Surrogate-model predictions

Compound & Symmetry & Case & Method & Result \\
\hline
2H-WSe2 & - & Ta-Si pair (Ta_W–Si_Se) & ML-hybrid DFT (HSE06) & binding energy (positive if they attract) (Si_Se(-1) + Ta_W(-1) → Si_Se–Ta_W(-2)) -0.7 eV \\
zinc blende GaP & - & Lu-Cd pair (Lu_Ga–Cd_Ga) & ML-predicted hybrid DFT (HSE06) & binding energy (positive if they attract) (Fermi level at the conduction band's bottom) 0.01 eV \\
alpha-quartz SiO2 & P3221 & Nb on Si's site next to S on O's site & ML-predicted hybrid DFT (HSE06) & binding energy (positive if they attract) (Nb_Si(+1) + S_O(0) → Nb_Si–S_O(+1)) 0.5 eV \\
tetragonal ZrO2 & - & diffusion of the As_O-V_O complex, -1 charge state & surrogate DFT (r2SCAN) & migration barrier 2.99 eV \\